Compound; Symmetry; System; Functional; Result
Mn₃CdN; Pm-3m, No. 221; Mn/Cd site exchange, charge: 0; ML-r2SCAN meta-GGA; energy required to interchange two atoms on nearby lattice sites 1.76 eV
Cu3VTe4; P-43m; Cu and V on each other's sites, charge: 0; ML-r²SCAN+rVV10; energy required to interchange two atoms on nearby lattice sites 2.15 eV
SrAg₂F₁₁; I4/mcm, No. 140; -; ML-r2SCAN meta-GGA; CBM effective mass 3.4 mₑ
CuP2W4O16; Cm; -; ML-HSE06 hybrid DFT; predicted VBM–CBM gap 0.48 eV
Ba₂InAg₃Te₅Se; Cm, No. 8; -; ML-r2SCAN meta-GGA; electronic dielectric constant 9.3
Cs₃Al₃OSe₅; P-1, No. 2; -; ML-r2SCAN meta-GGA; electronic contribution to the dielectric constant from r2SCAN 3.52
Cs2CrCl2F4; I4/mmm; -; ML-r²SCAN+U+rVV10; effective mass (holes) 5.6 mₑ
Ca₆Sr₄V₆O₂₅; P3, No. 143; -; ML-r2SCAN meta-GGA; B0 77 GPa
ScCuSn₂; P-1, No. 2; -; ML-r2SCAN meta-GGA; E_f -0.30 eV atom⁻¹
La4Pt3Zn; Pmm2; -; ML-r2SCAN meta-GGA; B0 75 GPa
LuVO₄(110) covered by Ba₄As₂O(001); -; -; ML-r²SCAN+rVV10 with HSE06 band edges; valence band step from LuVO₄ to Ba₄As₂O 4.03 eV
Mo host with Sn solute at T = 450 K; -; -; ML-r2SCAN meta-GGA; free energy change per solute atom on segregation from the bulk to grain boundaries -0.95 eV